# Learned estimates of DFT results

We ran ML-r2SCAN+rVV10 on La(111) on Al-ended V2AlC(0001) (211 MAX structure) (remark: this method failed a lab check) and found that its work of separation is 2.42 J/m².

We ran ML-r2SCAN+rVV10 on Ag(001) on AlN(10−10) (wurtzite structure) (remark: this method failed a lab check) and found that its work of separation is 1.50 J/m².

We ran ML-r2SCAN+rVV10 on Fe(110) on MoSi2(110) (molybdenum disilicide structure) (remark: this method failed a lab check) and found that its work of separation is 4.47 J/m².

We ran ML-r2SCAN+rVV10 on the interface between Sn (100) and NbN (110) (rock salt type) (remark: this method failed a lab check) and found that its work of separation is 2.03 J/m².

When the interface between Ru (0001) and RuB2 (110) (ruthenium diboride type) is calculated with ML-r2SCAN+rVV10 (remark: this method failed a lab check), the work of separation is 4.80 J/m².

When the interface between Y (0001) and HfC (110) (rock salt type) is calculated with ML-r2SCAN+rVV10 (remark: this method failed a lab check), the work of separation is 4.27 J/m².

We ran ML-r2SCAN+rVV10 on the interface between Pb (001) and WSi2 (001) (molybdenum disilicide type) (remark: this method failed a lab check) and found that its work of separation is 1.39 J/m².

When the interface between Pd (001) and RhSi (001) (FeSi type) is calculated with ML-r2SCAN+rVV10 (remark: this method failed a lab check), the work of separation is 3.91 J/m².

We ran ML-r2SCAN+rVV10 on Re(0001) on Ni2B(101) (CuAl2 structure) (remark: this method failed a lab check) and found that its work of separation is 4.94 J/m².

We ran ML-r2SCAN+rVV10 on the interface between La (111) and MoC (10−11) (tungsten carbide type) (remark: this method failed a lab check) and found that its work of separation is 3.04 J/m².

When the interface between CuPd (110) and PtSi (111) (MnP type) is calculated with ML-r2SCAN+rVV10 (remark: this method failed a lab check), the work of separation is 3.18 J/m².

We ran ML-r2SCAN+rVV10 on the interface between Fe (110) and O-ended PdCoO2 (0001) (delafossite type) (remark: this method failed a lab check) and found that its work of separation is 4.04 J/m².

We ran ML-r2SCAN+rVV10 on the interface between Ag (001) and CaCO3 (10−14) (calcite type) (remark: this method failed a lab check) and found that its work of separation is 0.51 J/m².

We ran ML-r2SCAN+rVV10 on the interface between CuAu (101) and HfGeO4 (001) (scheelite type) (remark: this method failed a lab check) and found that its work of separation is 0.71 J/m².

When the interface between Zn (0001) and ZnO (11−20) (wurtzite type) is calculated with ML-r2SCAN+rVV10 (remark: this method failed a lab check), the work of separation is 0.95 J/m².

We ran ML-r2SCAN+rVV10 on the interface between Ta (110) and BeO (10−10) (wurtzite type) (remark: this method failed a lab check) and found that its work of separation is 1.12 J/m².